Estimated by a model fitted to DFT

[ML-estimated r2SCAN+rVV10] Fm-3m TmN(100) on P42/mnm MgH2(110): work of separation = 0.71 J/m^2
[ML-estimated r2SCAN+rVV10] rubidium calcium fluoride (100) deposited on thorium disulfide (100): work of separation = 0.81 J/m^2
[ML-estimated r2SCAN+rVV10] Im-3m Fe(110) on R3m NiS(02-21): work of separation = 2.88 J/m^2
[ML-estimated r2SCAN+rVV10] lanthanum hexaboride (111) deposited on zinc ferrite (111) (remark: this method failed a lab check: work of separation): work of separation = 1.63 J/m^2
[ML-estimated r2SCAN+rVV10] gallium(010)/molybdenum dioxide (100) stack (remark: this method has passed no lab check, and failed one on pairs that react): work of separation = 1.37 J/m^2
[ML-estimated r2SCAN+rVV10] Pnnm Pd2B(010) on P63/mmc V2AlC(0001): work of separation = 4.1 J/m^2
[ML-estimated r2SCAN+rVV10] Pm-3m CsPbF3(110) on P3221 SiO2(01-11): work of separation = 1.97 J/m^2
[ML-estimated r2SCAN+rVV10] I4/mmm Pa(101) on R-3m Y2C(0001): work of separation = 2.28 J/m^2
[ML-estimated r2SCAN+rVV10] CZTSe(001) deposited on zinc aluminum selenide (100): work of separation = 0.57 J/m^2
[ML-estimated r2SCAN+rVV10] aluminum(100) deposited on iridium oxide (100): work of separation = 4.83 J/m^2
[ML-estimated r2SCAN+rVV10] P-421m BaS3(101) on R-3m Th3N4(0001): work of separation = 0.79 J/m^2
[ML-estimated r2SCAN+rVV10] Ti₅Se₄(110) deposited on indium phosphide (110) (remark: this method failed a lab check: work of separation): work of separation = 0.63 J/m^2